Surrogate-model predictions

## o-hafnium dioxide [Pca2₁], bromine–silicon complex (Br(O)–Si(Hf))
surrogate HSE06 hybrid DFT results
remark: shallow levels aren't counted
ε(-/2-) − E_v: 5.52 eV